Learned estimates of DFT results for real and hypothetical materials.

ML-r²SCAN+rVV10 run on Rb3Mg2Tl2InPbBr18 (P2_1, monoclinic) finished: average electron effective mass = 1.21 m₀